compound; symmetry; system; functional; remark; result
TbPrIn2O6; P63cm; -; ML-r2SCAN meta-GGA; -; valence-band hole effective mass 3.5 mₑ
Co2NiO4; Fd-3m; Co/Ni site exchange, charge: 0; ML-r2SCAN meta-GGA; -; total energy change on exchanging the positions of two nearby atoms 0.58 eV
AlTa3Ge2; P6_3/mmc; -; ML-r2SCAN meta-GGA; -; average linear thermal expansivity at T = 300 K 7.7 ppm/K
monolayer SnSe2 on CuZn(110); -; -; ML-r2SCAN+rVV10; -; rigid work of separation 3.77 J/m²
SrLi2O2; P-3m1; -; ML-r2SCAN+U; -; valence-band hole effective mass 1.99 mₑ
melt-quenched amorphous GeSbTeSe (atomic ratio Ge:Sb:Te:Se = 16:7:65:12); -; -; ML-r2SCAN+D3; a learned potential made the glass; formation energy E_f 0.03 eV atom⁻¹
MnCu2O3; Pmmn; -; ML-r2SCAN+U+rVV10; -; static dielectric constant κ 12.9
rhombohedral KTbS2(10-14)/fluorite ThO2(110) heterojunction, coincidence cell 3; -; -; ML-r2SCAN+rVV10 with HSE06 band edges; 4f levels left out; valence band lineup (KTbS2 measured from ThO2) 1.87 eV
melt-quenched amorphous Ta16.8Al14.5Ti1.6O67.1; -; -; ML-r2SCAN+rVV10; a learned potential made the glass; ΔEf -3.11 eV atom⁻¹
a-SiO2/a-HfO2 interface with Eu–Sc oxide interlayer (cation ratio 75:25); -; -; ML-r2SCAN meta-GGA; "a learned potential made the glass; this method failed a lab check; the HfO2 is largely crystalline"; ΔVt -0.346 V
BTeBr; Pca21; P on Te's site; an ML model of the study of a defect (r2SCAN+rVV10, against HSE06's band edges); further charges may be stable; E_form (mid-gap Fermi level, growth conditions favoring the defect) 0.68 eV
GaRhYSb3; P-6; -; ML-r2SCAN, from the Fermi surface; -; average Drude plasma frequency 3.38 eV